Within ML-r2SCAN, NiCuB metallic glass (atomic ratio Ni:Cu:B = 81:7:12) (remark: a learned potential made the glass) is found to have an energy of formation of 0.05 eV per atom.
fcc Cu(111) on D022 NbGa$_{3}$(101) was studied in ML-r²SCAN+rVV10 (remark: this method failed a lab check), where its work of separation equals 3.07 J m⁻².
Na$_{4}$AlIn$_{3}$Hg$_{8}$Te$_{12}$S$_{4}$ in P3 was studied in ML-HSE06, where its estimated energy gap equals 1.20 eV.
Within ML-r2SCAN, the (01-11) surface of RaMg2Sb2 in P-3m1 is found to have a VBM depth below vacuum of 3.84 eV.
Within ML-r²SCAN+rVV10 with HSE06 band edges, 1L ZrSe$_{2}$/Cu(111) (remark: this method failed a lab check) is found to have an n-type SBH of 0.22 eV.
Within ML-r2SCAN, a (10$\bar{1}$0)-oriented Sc$_{3}$CoCu$_{2}$ surface in P$\bar{3}$m1 is found to have a vacuum work function of 3.24 eV.
a two-layer IrS$_{3}$ slab was studied in ML-r²SCAN+rVV10 (remark: this method failed a lab check), where its work of separation equals 0.497 J m⁻².
Within ML-HSE06 + SOC, the In$_{x}$Ga$_{1-x}$As (x = 0.375)/In$_{0.75}$Al$_{0.125}$Ga$_{0.125}$As$_{0.875}$P$_{0.125}$ interface (substrate: GaP$_{0.1875}$Sb$_{0.8125}$(001)) (remark: this method failed a lab check) is found to have a conduction band offset E$_{c}$(In$_{0.75}$Al$_{0.125}$Ga$_{0.125}$As$_{0.875}$P$_{0.125}$) − E$_{c}$(In$_{0.375}$Ga$_{0.625}$As) of 0.11 eV.